{"compound": "monoclinic intermetallic Zr₂Ni₂Sn", "space_group": "C2, monoclinic", "method": "ML-DFT (r2SCAN)", "ΔH_f [eV/atom]": -0.5}
{"compound": "ScGa2 on SiGe(001)", "method": "ML-r2SCAN with HSE06 band edges", "remark": "this method failed a lab check", "electron barrier height [eV]": 0.3}